Machine-learning estimates, not calculations

Cmcm CaAg(001) grown on Fm-3m Al(111)
functional: ML-estimated r2SCAN+rVV10
W_sep: 1.7 J/m^2

Fd-3m ScNi2(111) grown on Fm-3m Ag(100)
functional: ML-estimated r2SCAN+rVV10
W_sep: 2.6 J/m^2